Machine-learning estimates, not calculations

Within surrogate r2SCAN+rVV10, Ag(111) on Si3N4(10−10) (α-silicon nitride structure) (remark: this method failed its lab check) is found to have a work of separation of 1.33 J/m^2.
TaN(11-20) [P-6m2]/orthorhombic SrCaSi(100) was studied in surrogate r2SCAN+rVV10 (remark: this method failed a lab check: work of separation), where its work of separation equals 2.16 J/m^2.
I41/amd MoB(001) on F-43m AlP(100) was studied in surrogate r2SCAN+rVV10 (remark: this method failed a lab check: work of separation), where its work of separation equals 2.5 J/m^2.
monoclinic TaS3(10-2)/tetragonal Hf2Si(001) was studied in surrogate r2SCAN+rVV10, where its work of separation equals 2.96 J/m^2.